- pyrochlore Gd2Ge2O7: ML-HSE06, on the structure from r2SCAN clamped-ion dielectric permittivity ε(∞) 4.0
- CdGa2Te4 (space group I-4): ML-r2SCAN and r2SCAN+rVV10 clamped-ion dielectric permittivity ε(∞) 9
- CsAg(CO2)2 (space group Fdd2, #43): ML-HSE06 clamped-ion dielectric permittivity ε(∞) 2.6
- Sr2TiPbO6 (space group C2/m, #12): ML-HSE06 clamped-ion dielectric permittivity ε(∞) 4.8
- Cs2SnSe2 (space group Ibam): ML-r2SCAN+rVV10 and HSE06 clamped-ion dielectric permittivity ε(∞) 4.4
- ordered Mg0.5Zn0.5GeP2 (space group I-4, #82): ML-r2SCAN ion-clamped dielectric constant (r²SCAN) 9
- BaBF5 (space group P21, #4): ML-HSE06 clamped-ion dielectric permittivity ε(∞) 2.0
- GdTa7O19 (space group P321, #150): ML-r2SCAN clamped-ion dielectric permittivity ε(∞) 5.1